Surrogate-model predictions for real and hypothetical materials:

Ga0.45La0.4Ta0.15O1.65 glass / ML-r²SCAN (remark: a learned potential made the glass) / predicted gap with tail states: 3.91 eV
Al0.52Y0.27Sc0.14Si0.07O1.535 glass / ML-r²SCAN (remark: a learned potential made the glass) / predicted gap with tail states: 4.31 eV
Si0.03Se0.48S0.49 glass / ML-HSE (remark: a learned potential made the glass) / predicted gap without tail states: 2.69 eV
Al0.37Mg0.26Ti0.19Si0.18O1.555 glass / ML-HSE (remark: a learned potential made the glass) / predicted gap with tail states: 4.58 eV